Within an ML model of a learned potential, a-Se0.46Ga0.37Si0.17 is found to have a density of 4.26 g/cm³. Within an ML model of a learned potential, a-Y0.48Mg0.34La0.18O1.33 is found to have a density of 4.72 g/cm³. Within an ML model of a learned potential, a-Se0.45S0.41Ge0.14 is found to have a density of 3.16 g/cm³. Within an ML model of a learned potential, a-Al0.72Y0.19Ta0.09O1.59 is found to have a density of 4.10 g/cm³. a-Se0.72Ge0.15As0.13 was studied in an ML model of a learned potential, where its density equals 4.03 g/cm³. Within an ML model of a learned potential, a-Si0.9Mg0.1O1.9 is found to have a density of 2.23 g/cm³. Within an ML model of a learned potential, a-Y0.36Ge0.33Al0.31O1.66 is found to have a density of 4.11 g/cm³. Within an ML model of a learned potential, amorphous Pd24Ge10Si4Te62 is found to have a density of 5.14 g/cm³. amorphous As50Al38La12 oxide was studied in an ML model of a learned potential, where its density equals 3.77 g/cm³. Within an ML model of a learned potential, a-Te0.68As0.19Ga0.13 is found to have a density of 5.41 g/cm³. amorphous As31Sb17Ge8Te31S13 was studied in an ML model of a learned potential, where its density equals 5.06 g/cm³. Within an ML model of a learned potential, amorphous silicon scandium oxynitride (Si0.81Sc0.19O0.993N0.608) is found to have a density of 2.81 g/cm³. amorphous Ge94Al6 oxynitride with 19% N was studied in an ML model of a learned potential, where its density equals 3.56 g/cm³. Within an ML model of a learned potential, a-Si0.48Ti0.28Al0.24O1.88 is found to have a density of 2.68 g/cm³. Within an ML model of a learned potential, amorphous Ge24Si41Se35 is found to have a density of 3.85 g/cm³. a-Al0.47Sc0.39Si0.14O1.57 was studied in an ML model of a learned potential, where its density equals 3.19 g/cm³.